{"compound": "triclinic InSnCoAgS4(010) surface", "space_group": "P-1, No. 2", "method": "ML-r2SCAN+rVV10", "VBM depth below vacuum [eV]": 5.4}
{"compound": "monoclinic Sb4O5Cl2", "space_group": "P2_1/c, No. 14", "method": "ML-DFT (r2SCAN)", "me* [mₑ]": 1.2}
{"compound": "InAs(100)/SiB3(100) heterointerface, fit 4", "method": "ML-r2SCAN+rVV10 with HSE06 band edges", "valence band lineup (InAs measured from SiB3) [eV]": 0.8}
{"compound": "P-3m1 PtS2(0001) on P63/mmc Ti2AlN(0001)", "method": "ML-r2SCAN+rVV10", "remark": "this method failed a lab check", "work of separation W_sep [J/m^2]": 3.3}
{"compound": "amorphous Al93B7 oxide", "method": "ML-r2SCAN with HSE06's shift", "remark": "a learned potential made the glass; this method failed a lab check", "predicted Tauc-plot optical bandgap [eV]": 5.6}
{"compound": "monoclinic ZnCaC2O6(100) surface", "space_group": "C2/c, No. 15", "method": "an ML model of the study of adsorption in HSE06+D4 (starting from r2SCAN's structures)", "ΔE_ads of S (HSE06-D4) [eV]": 1.5}
{"compound": "NiMn2Mo14S31", "space_group": "P1", "system": "(001) surface", "method": "an ML model of the study of adsorption in HSE06+D4 (starting from r2SCAN+rVV10's structures)", "HSE06-D4 adsorption energy of CO [eV]": -1.0}
{"compound": "CaMgTi4P6O24", "space_group": "R-3c", "method": "ML-r2SCAN+U", "compression modulus [GPa]": 129}
{"compound": "SrPt2B", "space_group": "P6222", "system": "(11-22) surface", "method": "ML-DFT (r2SCAN)", "work function [eV]": 3.3}
{"compound": "Cu(111)/ZrO2(001) (tetragonal zirconia type) stack", "method": "ML-r2SCAN+rVV10 with HSE06 band edges", "Ec − EF at the interface [eV]": 1.2}
{"compound": "YScO3(110) covered by CoSi(111)", "method": "ML-r2SCAN+rVV10", "remark": "this method failed a lab check", "work of separation W_sep [J/m^2]": 2.0}
{"compound": "Pc Ag2ZnSiO4(010) on F-43m ZnSe(110)", "method": "ML-r2SCAN+rVV10 with HSE06 band edges", "valence band lineup (Ag2ZnSiO4 measured from ZnSe) [eV]": -1.0}